Estimates, from a fitted model

For each compound: ML-estimated formation enthalpy [eV/atom]; ML-estimated linear thermal expansion coefficient [10⁻⁶/K]; ML-estimated atomic volume [Å³]
Mn3N1.755C0.195, -0.39 13.6 10.17
Tl2B2S5, -0.46 20.5 21.4
YN2, -1.1 10.1 12.13
CsTlF2, -2.3 31.8 24.6
Mg4TiN4, -1.2 9.5 11.98
Ge5Pb3, 0.12 6.0 28.3
SrLi, -0.01 32.8 39.1
IrInF6 [R-3], -2.1 18.6 13.31
Ga3RhO6, -1.9 7.8 10.27
Tl2Ti6O13 [C2/m], -2.9 8.8 13.05
AlAg4S2NO8, -1.2 18.1 13.61
Ni0.08Li12.92Si4, -0.26 26.6 15.95
Mn2PdO4, -1.6 9.2 10.89
SrLa2CuSe5, -1.9 14.4 25.7
KCaMoAsO6, -2.3 18.9 15.64
NaPdF3, -2.1 21.0 13.32
Co2HfSi, -0.68 9.7 12.99
Ga2BN3, -0.8 4.4 9.80
KSc2Br7, -2.0 26.1 32.3
Pd16Se7, -0.24 13.8 16.38
Li2.1K0.9Bi, -0.58 30.5 26.6
As2O11Sb2Sr3, -2.3 11.3 15.77
Cd0.99Ga0.01O [Fm-3m], -1.3 14.0 12.93
TmNbO4, -3.5 8.6 12.03
YPd0.03Ir1.97, -0.66 8.6 17.68
Ho2Ni2Al, -0.55 13.2 18.63
Ca11Si2N10, -1.2 12.4 15.63
Be5Ni, -0.23 11.7 8.22
SrSn3, -0.49 19.5 28.2
Nb2O, -1.4 7.3 14.04
YBrO, -3.3 17.5 20.2
CuAs, -0.02 16.1 16.40